Estimates from a network trained on simulations for known or invented materials (not first-principles results):

Compound	Functional	Remark	Work of separation [J/m²]
P63/mmc Co(0001) on Pnma TiSi(110), fit 3	ML-r2SCAN+rVV10	this method failed a lab check	3.5
R-3m Bi2Se3(0001)/Pnma MgB4(100) stack	ML-r2SCAN+rVV10	this method failed a lab check	0.6
P4/mmm NbRu(101)/Pm-3m LaAlO3(100) stack	ML-r2SCAN+rVV10	this method failed a lab check	2.3
F-43m CdTe(110)/P63/mmc Ru(0001) stack	ML-r2SCAN+rVV10	this method failed a lab check	2.0
P-4m2 AlInAs2(100) [zincblende (110)] on F-43m HoNiSb(110)	ML-r2SCAN+rVV10	this method failed a lab check	1.8
I-42d CuGaTe2(110) on P4/nmm Ba2OTe(001)	ML-r2SCAN+rVV10	this method failed a lab check	0.3
I4/mcm Nb5Si3(110)/Pnma ThS2(100) stack	ML-r2SCAN+rVV10	this method failed a lab check	2.1
P63/mmc Zr3Al3C5(0001) on Pnma SrCaSi(001), fit 2	ML-r2SCAN+rVV10	this method failed a lab check	1.4
Fm-3m Au(100)/Fm-3m Cu(100) stack, fit 3	ML-r2SCAN+rVV10	this method failed a lab check	3.0
P-6m2 LiPd(10-10)/Pnma HfSi(001) stack	ML-r2SCAN+rVV10	this method failed a lab check	3.4
P21/m Zn3Mo2O9(001)/P21 Te2O5(10-1) stack	ML-r2SCAN+rVV10	this method failed a lab check	1.0
Pa-3 MgTe2(100)/Fm-3m MgSe(100) stack	ML-r2SCAN+rVV10	this method failed a lab check	0.3
P42/mnm TiO2(101)/I41md NbP(001) stack, fit 2	ML-r2SCAN+rVV10	this method failed a lab check	3.0
Fm-3m CaF2(110) on Fm-3m PbS(100)	ML-r2SCAN+rVV10	this method failed a lab check	0.4
Pmc21 ScAlN2(100) [wurtzite (11-20)] on P21/m V2O5(001)	ML-r2SCAN+rVV10	this method failed a lab check	1.3
Fm-3m LaH2(111)/Cmcm La3TaO7(110) stack	ML-r2SCAN+rVV10	this method failed a lab check	1.0